Within ML-r²SCAN with HSE06 band edges, O on N's site in AuSCN [R3m] (remark: further charges may be stable) is found to have a (0/−) CTL above the VBM of 1.84 eV. Within ML-r²SCAN, Pb3TeO6(112) [C2/c, No. 15] is found to have an ionisation energy of 5.70 eV. Within ML-r²SCAN, a V_N^0 center in ZrSc5N6 [P4/mbm, No. 127] (under nitrogen-rich conditions) is found to have an E_form of 4.16 eV. Within ML-PBEsol, Pd7B3(10-10) [P63mc, No. 186] is found to have a work function Φ of 4.78 eV. a film of In(110) on BaSi2O5(100) was studied in ML-r²SCAN+rVV10 with HSE06 band edges (remark: this method failed a lab check), where its n-type Schottky barrier height equals 2.43 eV. Within ML-r²SCAN+rVV10 with HSE06 band edges, Pd(001) on YTaO4(−111) is found to have an n-type Schottky barrier height of 2.40 eV. amorphous Ge28As33Te32Se7 was studied in ML-r²SCAN (remark: a learned potential made the glass), where its static relative permittivity equals 19.7. Sc3SbTe2(0001) [R-3m, No. 166] was studied in ML-r²SCAN, where its work function Φ equals 4.35 eV. CuAu2O4 [Cmmm] was studied in ML-r²SCAN, where its compression modulus equals 75 GPa. Within ML-r²SCAN+rVV10, MnLa10Te7 [P3m1, No. 156] is found to have a compression modulus of 51.7 GPa. Within ML-r²SCAN, Pd5Ni3Y2 [P-4m2, No. 115] is found to have a ħω_p of 3.00 eV. A Si_P center in ordered Sr0.5Ca0.5P [P-62m, No. 189] (growth conditions giving the lowest defect formation energy) was studied in ML-r²SCAN+rVV10 with HSE06 band edges (remark: further charges may be stable), where its defect formation energy E^f for a mid-gap Fermi level equals 2.32 eV. Nb3TiC4(01-18) [R-3m, No. 166] was studied in ML-RPBE, where its DFT (RPBE) adsorption energy for O* equals 0.17 eV. Au2BaSiS4 [I222, No. 23] was studied in ML-r²SCAN, where its predicted VBM–CBM gap equals 1.38 eV. Within ML-LDA, Al7La2(3-10) [P-1, No. 2] is found to have a specific surface energy of 1.17 J/m^2. Within ML-HSE06 + SOC, the interface of InAs1−xPx (x = 0.875) with Zn0.125Mg0.875S0.75Te0.25, (001) orientation, at the in-plane lattice constant of AlP0.3125Sb0.6875 (remark: this method failed a lab check) is found to have a CBM of Zn0.125Mg0.875S0.75Te0.25 relative to InAs0.125P0.875 of 0.94 eV. Within ML-r²SCAN+rVV10, C22H26Br2N2O2 [P-1, No. 2] is found to have a CBM effective mass of 5.6 m_e. Within ML-r²SCAN+rVV10, the (01-15) surface of Ti6CTe [R-3m] is found to have a specific surface energy of 1.86 J/m^2. Mo8VCu15O32(111) [P1, No. 1] was studied in an ML model of the study of adsorption in HSE06 (starting from r²SCAN's structures), where its H adsorption energy (HSE06) equals -0.31 eV. Al7Ag8SbO16 [Cm, No. 8] was studied in ML-r²SCAN, where its compression modulus equals 134 GPa. Pb(001) on brookite-structured TiO2(110) was studied in ML-r²SCAN+rVV10 (remark: this method failed a lab check), where its work of interfacial separation per unit area equals 0.50 J/m^2. Mg2La2Te5 [P42/nmc, No. 137] (at 300 kelvin) was studied in ML-r²SCAN, where its lattice thermal conductivity κ_pure of isotopically pure material equals 1.24 W/m·K. Within ML-HSE06, the (110) surface of Ca4Mn2AgF16 [P-1] (from the bulk band edges) is found to have an ionisation energy of 7.76 eV. the interface of In0.75Al0.1875Ga0.0625As0.5P0.5 with InxGa1−xSb (x = 0.3125), (001) orientation, at the in-plane lattice constant of InP was studied in ML-HSE06 + SOC (remark: this method failed a lab check), where its VBM of In0.75Al0.1875Ga0.0625As0.5P0.5 relative to In0.3125Ga0.6875Sb equals -1.25 eV.